KYS2 [R-3m], at T = 300 K / ML-DFT (r2SCAN) / isotopically pure lattice thermal conductivity 5 W/(m K)
γ-Fe2WO6, at T = 300 K / ML-r2SCAN+U / isotopically pure lattice thermal conductivity 5 W/(m K)